ML estimates for materials that may not exist (not first-principles results):

orthorhombic YGe(111)/rhombohedral PrAlO3(0001) stack; ML-r2SCAN+rVV10 with HSE06 band edges (remark: this method failed a lab check; 4f levels left out); n-type SBH 1.00 eV
crystalline AgAl/amorphous ZrO2; ML-r2SCAN (remark: a learned potential made the glass); unrelaxed W_sep 1.92 J m-2